formula & functional & remark & work of separation W$_{sep}$ [J m⁻²] \\
\hline
interface between Y(0001) and Mo-terminated MoC(0001) & ML-r2SCAN+rVV10 & this method failed a lab check & 3.22 \\
interface between CuPd(110) and NbC(001) & ML-r2SCAN+rVV10 & this method failed a lab check & 2.72 \\
interface between Na(110) and NbSi$_{2}$(0001) & ML-r2SCAN+rVV10 & this method failed a lab check & 1.13 \\
interface between In(101) and Na$_{2}$O(110) & ML-r2SCAN+rVV10 & this method failed a lab check & 0.96 \\